formula  space group  case  theory  remark  ionization potential (IP) [eV]
Cs4Ho3Er9Se20  R3m, No. 160  (01-18) facet, from the bulk band edges  ML-HSE06  4f levels left out  5.36